Estimated by a model fitted to DFT

With ML-r²SCAN+rVV10, we obtain for the CuPd(110)/HfSiO₄(101) (zircon type) interface (remark: this method failed a lab check: a work of adhesion's change between two substrates) an interfacial cleavage energy of 1.31 J m⁻².
Calculations on F-43m LiZnN(110) on Imma Zn2SnO4(010) [spinel (110)] with ML-r²SCAN+rVV10 yield a work of separation (WoS) of 2.42 J m⁻².
Calculations on a hexagonal YGa₂(0001)/monoclinic CaGa₄O₇(110) junction with ML-r²SCAN+rVV10 (remark: this method failed a lab check: work of separation) yield a work of separation (WoS) of 2.67 J m⁻².
With ML-r²SCAN+rVV10, we obtain for the Zn(0001)/SrVO₃(110) (cubic perovskite type) interface (remark: this method has passed no lab check, and failed one on pairs that react) an interfacial cleavage energy of 0.69 J m⁻².
Calculations on Pnma Ni2Ge(001) on Fm-3m NaCl(100) with ML-r²SCAN+rVV10 (remark: this method failed a lab check: work of separation) yield a work of separation (WoS) of 0.8 J m⁻².
With ML-r²SCAN+rVV10, we obtain for a hexagonal Ti₃Se₄(101̄0)/cubic YPt₃(110) junction a work of separation (WoS) of 2.5 J m⁻².
Calculations on a tetragonal VNi₃(001)/pyrochlore Bi₂Ru₂O₇(100) junction with ML-r²SCAN+rVV10 yield a work of separation (WoS) of 3.16 J m⁻².
With ML-r²SCAN+rVV10, we obtain for a C15 NdMg₂(100)/cubic PdCu₃(110) junction a work of separation (WoS) of 2.99 J m⁻².